# Output of a DFT surrogate

Q: What does ML-DFT (r2SCAN) give for a neutral Pd vacancy in ZrPd3 (P6_3/mmc) (Pd-rich)?
A: The E_f is 2.14 eV.

Task: estimate the ML-DFT (r2SCAN) result for a neutral Mn vacancy in Mn3N (C2221) (Mn-rich).
Answer: E_f 1.17 eV

Q: What does ML-DFT (r2SCAN) give for a neutral O vacancy in Bi2HfCdO6 (P21/c) (O-rich)?
A: The E_f is 4.08 eV.

Q: What does ML-hybrid DFT (HSE06) give for a neutral O vacancy in Hf3GeO8 (I-42m) (O-rich)?
A: The E_f is 4.28 eV.

Q: What does ML-DFT (r2SCAN) give for a neutral O vacancy in AcMg3Sb4O6F9 (P2_1/c) (O-rich)?
A: The E_f is 4.33 eV.

Q: What does ML-DFT (r2SCAN) give for a neutral S vacancy in SrHgSnS4 (Ama2) (S-rich)?
A: The E_f is 1.34 eV.

Q: What does ML-DFT (r2SCAN) give for a neutral S vacancy in Bi2Ge3S9 (P6_3/m) (S-rich)?
A: The E_f is 1.04 eV.

Task: estimate the ML-DFT (r2SCAN) result for a neutral O vacancy in NiFeV4O12 (P2/m) (O-rich).
Answer: E_f 3.78 eV

Q: What does ML-DFT (r2SCAN) give for a neutral Ac vacancy in La2Ac2RhHg2 (C2/m) (Ac-rich)?
A: The E_f is 2.16 eV.

Q: What does ML-r²SCAN+rVV10 give for a neutral Al vacancy in In3AlP4 (P-43m) (Al-rich)?
A: The E_f is 5.44 eV.

Task: estimate the ML-DFT (r2SCAN) result for a neutral O vacancy in NaCu3O2 (Ibam) (O-rich).
Answer: E_f 3.44 eV

Task: estimate the ML-r²SCANh result for a neutral Se vacancy in Cu2Al2TeSe3 (C2) (Se-rich).
Answer: E_f 3.41 eV

Q: What does ML-r²SCAN+rVV10 give for a neutral Se vacancy in ScSbSe (P4/nmm) (Se-rich)?
A: The E_f is 3.36 eV.

Task: estimate the ML-DFT (r2SCAN) result for a neutral Ru vacancy in Ru2Ga3 (I4/mmm) (Ru-rich).
Answer: E_f 0.83 eV

Task: estimate the ML-DFT (r2SCAN) result for a neutral La vacancy in LaCu2B2C (I4/mmm) (La-rich).
Answer: E_f 4.27 eV

Task: estimate the ML-r²SCAN+rVV10 result for a neutral Pb vacancy in PbTb5Te4 (I4/m) (Pb-rich).
Answer: E_f 2.93 eV

Q: What does ML-r²SCAN+rVV10 give for a neutral Ag vacancy in Na4CuAgBi2 (C2/m) (Ag-rich)?
A: The E_f is 0.74 eV.

Q: What does ML-DFT (r2SCAN) give for a neutral Ag vacancy in MgZr20Ga3Ag12 (Immm) (Ag-rich)?
A: The E_f is 1.30 eV.

Q: What does ML-DFT (r2SCAN) give for a neutral Zn vacancy in Hf8ZnFe2Ru (P2_1/c) (Zn-rich)?
A: The E_f is 2.02 eV.

Q: What does ML-DFT (r2SCAN) give for a neutral In vacancy in Sr6InSi2 (Immm) (In-rich)?
A: The E_f is 1.30 eV.

Task: estimate the ML-DFT (r2SCAN) result for a neutral Ba vacancy in Ba2CaMn2 (P4/mbm) (Ba-rich).
Answer: E_f 1.24 eV

Task: estimate the ML-DFT (r2SCAN) result for a neutral C vacancy in carbon nitride (Pnma) (C-rich).
Answer: E_f 1.58 eV

Q: What does ML-DFT (r2SCAN) give for a neutral N vacancy in Hf3TiN2 (P-3m1) (N-rich)?
A: The E_f is 4.08 eV.

Task: estimate the ML-DFT (r2SCAN) result for a neutral C vacancy in magnesium cyanamide (R-3m) (C-rich).
Answer: E_f 4.14 eV

Q: What does ML-DFT (r2SCAN) give for a neutral O vacancy in Ir9O (Pmmn) (O-rich)?
A: The E_f is 1.34 eV.

Q: What does ML-DFT (r2SCAN) give for a neutral Ba vacancy in BaCuZn (P63/mmc) (Ba-rich)?
A: The E_f is 1.95 eV.

Task: estimate the ML-DFT (r2SCAN) result for a neutral Ru vacancy in IrRuB (Pnma) (Ru-rich).
Answer: E_f 1.62 eV

Q: What does ML-r²SCAN+rVV10 give for a neutral Se vacancy in Ca3Mg2As2Se2 (R-3m) (Se-rich)?
A: The E_f is 5.30 eV.

Q: What does ML-DFT (r2SCAN) give for a neutral O vacancy in BaSrCaMgSi2O8 (P3m1) (O-rich)?
A: The E_f is 6.15 eV.

Q: What does ML-DFT (r2SCAN) give for a neutral B vacancy in Ag2YBO4 (Pc) (B-rich)?
A: The E_f is 8.44 eV.

Q: What does ML-hybrid DFT (HSE06) give for a neutral S vacancy in HgZnS2 (P-4m2) (S-rich)?
A: The E_f is 1.72 eV.

Q: What does ML-DFT (r2SCAN) give for a neutral O vacancy in Ca9CdO10 (C2/m) (O-rich)?
A: The E_f is 5.73 eV.